Estimates, from a fitted model

Columns: ML-estimated Debye temperature θ_D [K]; ML-estimated formation energy [eV/atom]; ML-estimated thermal conductivity k [W/m·K]; ML-estimated shear modulus [gigapascals]
Tl2OsMo3: 251 0.22 13 66
Cd3CsSb3Zn: 148 -0.25 0.69 12.5
GdSbTe [P4/nmm, no. 129]: 224 -1.26 9 34.1
Sr10Mn6Sb13: 203 -0.82 1.7 23.4
LaTi4B12: 981 -0.85 46 207
Co6W6N [Fd-3m, no. 227]: 394 -0.08 4.9 138
LaCo4Sb12: 305 -0.28 3.7 60
Eu3B6O8: 464 -2.67 5.5 56
RhB2: 593 -0.26 49 119
SiBTi: 820 -0.73 38 142
AgCaPt: 225 -0.58 54 35.2
Nb5Sn2Ge: 346 -0.35 11 79
gold(I) fluoride: 109 -0.55 2.0 6.8
GaBe4Pt: 537 -0.41 20 104
MnBN: 708 -0.62 26 119
SrCoSn: 229 -0.37 4.2 26.1
Ta3Re2Si3: 372 -0.52 10 128
TaSe1.6S0.4: 201 -0.97 6.2 28.2
MnSiCu: 415 -0.21 12 64
KVSe2: 236 -1.11 1.9 23.5
DyAl2Sc5 [I4/mmm, no. 139]: 329 -0.37 7.2 37.0
TiNbCl: 321 -0.93 6.8 40.8
Ce0.95Ba0.05: 130 -0.05 7.9 11.8
Zn2Dy2Ge: 309 -0.68 11 50.0